formula & symmetry & theory & remark & estimated band gap [eV] \\
\hline
Nb$_{2}$Ho$_{2}$Y$_{5}$B$_{8}$C & #55 & ML-r2SCAN & 4f levels left out & 0.00 \\
ZnPt$_{4}$V & #194 & ML-r2SCAN & - & 0.00 \\
AlPtZn & #194 & ML-r2SCAN & - & 0.00 \\
BiNi$_{2}$Nb$_{9}$Ca$_{6}$P$_{3}$ & #13 & ML-r2SCAN & - & 0.00 \\